Neural-network predictions for possibly hypothetical materials (not simulated directly).

| formula | functional | remark | work of interfacial separation per unit area [J/m2] |
|---|---|---|---|
| tantalum monoboride (111) (CrB type)–Pt₃Sn(111) interface | ML-r2SCAN+rVV10 | this method failed a lab check | 3.94 |
| yttrium fluoride (111) (β-YF3 type)–barium(110) interface | ML-r2SCAN+rVV10 | this method failed a lab check | 0.73 |
| W(110) on ZnF2(110) (rutile structure) | ML-r2SCAN+rVV10 | this method failed a lab check | 1.07 |
| ZrO2-terminated barium zirconate (001) (cubic perovskite type)–ruthenium(0001) interface | ML-r2SCAN+rVV10 | this method failed a lab check | 1.43 |
| V-terminated SrVO₃(001) (cubic perovskite type)–beryllium(0001) interface | ML-r2SCAN+rVV10 | this method failed a lab check | 1.41 |
| Tl(0001) on BaSO4(001) (baryte structure) | ML-r2SCAN+rVV10 | this method failed a lab check | 0.30 |
| Al-terminated Nb₂AlC(0001) (211 MAX type)–CuPd(110) interface | ML-r2SCAN+rVV10 | this method failed a lab check | 4.07 |
| molybdenum disilicide (101) (molybdenum disilicide type)–sodium(110) interface | ML-r2SCAN+rVV10 | this method failed a lab check | 1.51 |
| nickel monosilicide (210) (MnP type)–silver(001) interface | ML-r2SCAN+rVV10 | this method failed a lab check | 2.24 |
| Mo-terminated molybdenum diboride (0001) (rhombohedral molybdenum diboride type)–titanium nitride (001) interface | ML-r2SCAN+rVV10 | this method failed a lab check | 2.98 |
| molybdenum disilicide (101) (molybdenum disilicide type)–rhodium(001) interface | ML-r2SCAN+rVV10 | this method failed a lab check | 5.10 |
| Hf-terminated strontium hafnate (101) (orthorhombic perovskite type)–molybdenum(110) interface | ML-r2SCAN+rVV10 | this method failed a lab check | 1.81 |
| lead(II) oxide (001) (litharge type)–zinc(0001) interface | ML-r2SCAN+rVV10 | this method failed a lab check | 0.44 |
| Ce(001) on ZnF2(100) (rutile structure) | ML-r2SCAN+rVV10 | this method failed a lab check | 2.31 |
| Nb(110) on MoN-ended MoN(11−20) (δ-MoN structure) | ML-r2SCAN+rVV10 | this method failed a lab check | 4.54 |
| barium fluoride (110) (fluorite type)–lead(111) interface | ML-r2SCAN+rVV10 | this method failed a lab check | 0.27 |
| Pd(111) on B-ended MgB2(10−14) (aluminium diboride structure) | ML-r2SCAN+rVV10 | this method failed a lab check | 3.43 |
| Co(0001) on Zr-ended Zr2SnC(0001) (211 MAX structure) | ML-r2SCAN+rVV10 | this method failed a lab check | 4.47 |
| tin dioxide (101) (rutile type)–strontium(001) interface | ML-r2SCAN+rVV10 | this method failed a lab check | 3.04 |
| zirconia(210) (polar orthorhombic hafnia structure)–scandium trialuminide (111) interface | ML-r2SCAN+rVV10 | this method failed a lab check | 1.28 |
| dinickel boride (112) (CuAl2 type)–rhodium(001) interface | ML-r2SCAN+rVV10 | this method failed a lab check | 4.71 |
| tantalum(V) nitride (110) (pseudobrookite type)–palladium(111) interface | ML-r2SCAN+rVV10 | this method failed a lab check | 2.02 |
| dimolybdenum nitride (001) (anti-anatase type)–copper(111) interface | ML-r2SCAN+rVV10 | this method failed a lab check | 3.02 |
| dinickel boride (112) (CuAl2 type)–ruthenium(0001) interface | ML-r2SCAN+rVV10 | this method failed a lab check | 4.71 |